A neutral C vacancy in Al7C3N3 (space group P63mc) (C-rich) was studied in ML-r²SCAN, where its formation energy equals 1.07 eV.
SrMgU₂O₈ (space group P2/m) was studied in ML-r²SCAN, where its predicted band gap equals 2.06 eV.
BaPd₄P₂ (space group P4₂/mnm) was studied in ML-r²SCAN, where its resistivity at 300 K equals 49 μΩ cm.
Rb4NaSb3Se10 (space group P21) was studied in ML-r2SCAN+rVV10, where its shear modulus equals 8.1 GPa.